Surrogate-model predictions

## Ti6Ge5(010) deposited on BaF2(110)
ML-estimated r2SCAN+rVV10 results
remark: this method failed a lab check: work of separation
interface separation energy: 1.21 J m⁻²

## Bi2Al4O9(010) deposited on CaP(10-10)
ML-estimated r2SCAN+rVV10 results
interface separation energy: 1.54 J m⁻²